Machine-learning estimates, not calculations

At the estimated HSE06 level, an Y–Na defect pair (Y_Hf–Na_Hf) in ferroelectric orthorhombic hafnium(IV) oxide shows a binding energy (neutral pair from neutral constituents, positive = bound) of 0.77 eV. At the ML-HSE06 level, a Cl–Pt defect pair (Cl_i–Pt_Si) in elemental silicon-I shows a binding energy (Pt_Si^{-} + Cl_i^{0} -> (Pt_Si–Cl_i)^{-}, positive = bound) of 1.37 eV.